A fitted model's guesses for real and hypothetical materials (not calculations).

## TiFe4Mn2 (P63/mmc, hexagonal)
ML-r2SCAN results
Debye temperature (ΘD): 437 K

## Y4RuPd2 (R-3m, rhombohedral)
ML-r2SCAN results
shear wave velocity: 2.21 km s⁻¹

## FrCs2Cu3P2 (R-3m, rhombohedral)
ML-r2SCAN+rVV10 shifted to the HSE06 gap results
optical anisotropy Δn (589 nm): 0.30

## Pd9SiPt2 (P4/mmm, tetragonal)
ML-r2SCAN results
spectral reflectance R(λ) at 650 nm: 71.2 %

## Ba2SrB6O12 (R-3c, rhombohedral), calculated at 300 K
ML-r2SCAN results
κph with boundary scattering for 100 nm grains: 1.24 W/m-K

## La3Ga7Co3HPd3 (P-1, triclinic)
ML-r2SCAN results
saturation magnetisation μ_0M_s: 0.007 T

## dirubidium sulfide (Fm-3m, cubic)
ML-HSE06 results
Δn: 0.000

## La2FeMn (P4/mmm, tetragonal)
ML-r2SCAN results
spin polarization ratio at the Fermi level: -24 %

## ZrMg (Pm-3m)
ML-r2SCAN results
hydrostatic bulk modulus: 74 GPa

## Na2TlAs (P21/m, monoclinic)
ML-HSE06 results
estimated lowest direct energy gap with spin–orbit effects: 0.54 eV

## NbNO (R-3m)
ML-r2SCAN+rVV10 results
in-plane (ab) hole effective mass: 1.36 m0

## K2ScCeTe4 (P2/m, monoclinic)
ML-r2SCAN+rVV10 results
energy offset of the next same-spin conduction band: 0.03 eV